According to ML-r²SCAN+rVV10, YTeI (R3m) has a shear elastic modulus of 11.6 GPa.
According to ML-r²SCAN+U, AgFeO8S2 (C2/m, monoclinic) has a shear elastic modulus of 25.9 GPa.
According to ML-r²SCAN+U, AgFe2NaO4 (P-1, triclinic) has a shear elastic modulus of 39.3 GPa.
According to ML-r²SCAN+rVV10, Cl6Cs2Ta (I41/amd, tetragonal) has a shear elastic modulus of 8.7 GPa.
At the ML-r²SCAN+rVV10 level, YHfCu3O5 (Cmc21) shows a shear elastic modulus of 33.7 GPa.
According to ML-r2SCAN meta-GGA, Ge2Se16Sn6TiZr3 (R-3m, rhombohedral) has a shear elastic modulus of 16.6 GPa.
According to ML-r2SCAN meta-GGA, SrLa4Si3O13 (P-6) has a shear elastic modulus of 54 GPa.
According to ML-r2SCAN meta-GGA, Fe8Mn4Pd9 (P-3m1, trigonal) has a shear elastic modulus of 55 GPa.